Machine-learning estimates, not calculations

| formula | system | functional | migration barrier [eV] |
|---|---|---|---|
| θ-aluminum(III) oxide | diffusion of interstitial Mn, +1 charge state | surrogate DFT (r2SCAN) | 0.35 |
| bixbyite yttrium sesquioxide | diffusion of interstitial Pt, +1 charge state | estimated DFT (r2SCAN) | 1.09 |